{"compound": "amorphous As oxynitride with 27% N", "method": "an ML model of a learned potential", "density [g/cm³]": 4.0}
{"compound": "melt-quenched amorphous Si-Sc-Ga-O (cation ratio Si:Sc:Ga = 68:20:12)", "method": "an ML model of a learned potential", "density [g/cm³]": 2.6}
{"compound": "melt-quenched amorphous antimony-tellurium-sulfur (9 at.% Sb, 26 at.% Te and 65 at.% S)", "method": "an ML model of a learned potential", "density [g/cm³]": 3.7}
{"compound": "amorphous Si52La27Y21 oxide", "method": "an ML model of a learned potential", "density [g/cm³]": 4.2}
{"compound": "amorphous Ge19Si5Te58S18", "method": "an ML model of a learned potential", "density [g/cm³]": 4.6}
{"compound": "melt-quenched amorphous germanium-arsenic-tellurium (26 at.% Ge, 16 at.% As and 58 at.% Te)", "method": "an ML model of a learned potential", "density [g/cm³]": 5.2}
{"compound": "amorphous Sb10Ga6S84", "method": "an ML model of a learned potential", "density [g/cm³]": 2.7}
{"compound": "melt-quenched amorphous La18.6Al17.3Y6.3O46.8N11", "method": "an ML model of a learned potential", "density [g/cm³]": 4.9}
{"compound": "melt-quenched amorphous Ba-Y-Ta-Si-O (cation ratio Ba:Y:Ta:Si = 45:24:22:9)", "method": "an ML model of a learned potential", "density [g/cm³]": 5.4}
{"compound": "melt-quenched amorphous Si33.5Mg2.1O54.7N9.7", "method": "an ML model of a learned potential", "density [g/cm³]": 2.4}
{"compound": "melt-quenched amorphous Ge-Ti-Mg-O (cation ratio Ge:Ti:Mg = 43:38:19)", "method": "an ML model of a learned potential", "density [g/cm³]": 3.8}
{"compound": "melt-quenched amorphous Si-Y-O (cation ratio Si:Y = 51:49)", "method": "an ML model of a learned potential", "density [g/cm³]": 3.8}
{"compound": "melt-quenched amorphous La-Al-Si-Ta-O (cation ratio La:Al:Si:Ta = 35:35:23:7)", "method": "an ML model of a learned potential", "density [g/cm³]": 4.6}
{"compound": "melt-quenched amorphous La/Al-doped SiO2 (5 cation % La and 5 cation % Al)", "method": "an ML model of a learned potential", "density [g/cm³]": 2.4}
{"compound": "melt-quenched amorphous silicon-arsenic-selenium-sulfur (8 at.% Si, 32 at.% As, 39 at.% Se and 21 at.% S)", "method": "an ML model of a learned potential", "density [g/cm³]": 3.5}
{"compound": "amorphous Si39Y34La27 oxynitride with 22% N", "method": "an ML model of a learned potential", "density [g/cm³]": 4.8}
{"compound": "melt-quenched amorphous Si14.4Ta11Y7.5La1.4O57.8N7.9", "method": "an ML model of a learned potential", "density [g/cm³]": 5.1}
{"compound": "amorphous Si69Al22Ti9 oxide", "method": "an ML model of a learned potential", "density [g/cm³]": 2.3}
{"compound": "melt-quenched amorphous silicon-antimony-tellurium-selenium (44 at.% Si, 8 at.% Sb, 9 at.% Te and 39 at.% Se)", "method": "an ML model of a learned potential", "density [g/cm³]": 3.7}
{"compound": "melt-quenched amorphous Y-Si-Al-Mg-O (cation ratio Y:Si:Al:Mg = 45:36:12:7)", "method": "an ML model of a learned potential", "density [g/cm³]": 3.9}
{"compound": "amorphous Ge13Ga9Te31S47", "method": "an ML model of a learned potential", "density [g/cm³]": 3.9}
{"compound": "melt-quenched amorphous gallium-germanium-antimony-selenium (8 at.% Ga, 22 at.% Ge, 9 at.% Sb and 61 at.% Se)", "method": "an ML model of a learned potential", "density [g/cm³]": 4.6}
{"compound": "melt-quenched amorphous arsenic-sulfur (23 at.% As and 77 at.% S)", "method": "an ML model of a learned potential", "density [g/cm³]": 2.5}
{"compound": "melt-quenched amorphous gallium-germanium-tellurium (7 at.% Ga, 31 at.% Ge and 62 at.% Te)", "method": "an ML model of a learned potential", "density [g/cm³]": 5.3}
{"compound": "melt-quenched amorphous Si-Al-La-O (cation ratio Si:Al:La = 46:44:10)", "method": "an ML model of a learned potential", "density [g/cm³]": 2.9}
{"compound": "glassy SiO2–TiO2 (96 mol% SiO2, 4 mol% TiO2)", "method": "an ML model of a learned potential", "density [g/cm³]": 2.2}
{"compound": "amorphous Al77Si17Sc6 oxide", "method": "an ML model of a learned potential", "density [g/cm³]": 2.9}
{"compound": "melt-quenched amorphous Al-La-Mg-Si-O (cation ratio Al:La:Mg:Si = 68:15:10:7)", "method": "an ML model of a learned potential", "density [g/cm³]": 3.5}
{"compound": "melt-quenched amorphous gallium-germanium-selenium (16 at.% Ga, 9 at.% Ge and 75 at.% Se)", "method": "an ML model of a learned potential", "density [g/cm³]": 4.3}
{"compound": "amorphous Ta42Si39Ti12Al7 oxide", "method": "an ML model of a learned potential", "density [g/cm³]": 4.4}
{"compound": "melt-quenched amorphous Si-Mg-La-Ta-O (cation ratio Si:Mg:La:Ta = 71:23:4:2)", "method": "an ML model of a learned potential", "density [g/cm³]": 2.7}
{"compound": "amorphous Ta47Si33Sr10Al10 oxide", "method": "an ML model of a learned potential", "density [g/cm³]": 4.9}